Surrogate-model predictions

{"formula": "InGaZnO4", "sg": "P2/m", "case": "N on O's site next to P on Ga's site, an ordered alloy", "xc": "estimated HSE", "binding energy (positive = bound) for neutral defects [eV]": 2.22}
{"formula": "4H-SiC", "sg": "P63mc", "case": "Mg on Si's site next to Si on C's site", "xc": "ML-predicted HSE", "remark": "shallow levels aren't counted", "(+2/0) CTL above the VBM [eV]": 0.92}
{"formula": "C-type scandium oxide", "case": "Sc_i–Cd_Sc", "xc": "surrogate HSE", "binding energy (positive = bound) for Cd_Sc′ + Sc_i^× ⇌ (Cd_Sc–Sc_i)′ [eV]": 0.67}
{"formula": "beta-silicon nitride", "case": "P_N–B_Si", "xc": "estimated HSE", "remark": "shallow levels aren't counted", "(+2/+1) CTL above the VBM [eV]": 0.48}
{"formula": "w-aluminum nitride", "case": "Na_i–Zr_Al", "xc": "surrogate HSE", "remark": "shallow levels aren't counted", "(+1/0) CTL above the VBM [eV]": 4.45}
{"formula": "wurtzite zinc oxide", "case": "Fe_i–As_O", "xc": "estimated HSE", "remark": "shallow levels aren't counted", "(+1/0) CTL above the VBM [eV]": 1.99}
{"formula": "sinoite (disilicon dinitride oxide)", "case": "In_Si–C_N", "xc": "ML-HSE", "remark": "shallow levels aren't counted", "acceptor ionization energy (0/-1) [eV]": 1.61}
{"formula": "wurtzite gallium nitride", "case": "Va_Ga–Mg_Ga", "xc": "ML-HSE", "remark": "shallow levels aren't counted", "acceptor ionization energy (0/-1) [eV]": 1.25}
{"formula": "baddeleyite (zirconia)", "case": "Be_i–Ta_Zr", "xc": "surrogate HSE", "remark": "shallow levels aren't counted", "acceptor ionization energy (0/-1) [eV]": 4.92}
{"formula": "rutile SnO2", "sg": "P42/mnm", "case": "C on Sn's site next to N on O's site", "xc": "ML-HSE", "remark": "shallow levels aren't counted", "(+2/0) CTL above the VBM [eV]": 1.54}
{"formula": "h-boron nitride", "case": "O_i–As_B", "xc": "estimated HSE", "binding energy (positive = bound) for As_B^× + O_i^× ⇌ (As_B–O_i)^× [eV]": 3.07}
{"formula": "2H-tungsten disulfide", "case": "Ti_W–Fe_W", "xc": "ML-predicted HSE", "binding energy (positive = bound) for n-type limit, EF = Ec [eV]": -1.23}
{"formula": "B1 magnesium oxide", "case": "Va_O–Va_O", "xc": "surrogate HSE", "remark": "shallow levels aren't counted", "(+2/+1) CTL above the VBM [eV]": 3.26}
{"formula": "zinc blende gallium arsenide", "sg": "#216", "case": "Mg_Ga–F_As", "xc": "ML-estimated HSE", "binding energy (positive = bound) for neutral defects [eV]": 2.11}
{"formula": "alpha-alumina", "sg": "#167", "case": "Fe_Al–F_O", "xc": "ML-HSE", "binding energy (positive = bound) for p-type limit, EF = Ev [eV]": -0.89}
{"formula": "hafnon (hafnium silicate)", "case": "Va_Si–Sn_Si", "xc": "ML-HSE", "remark": "shallow levels aren't counted", "(-1/-4) CTL above the VBM [eV]": 3.11}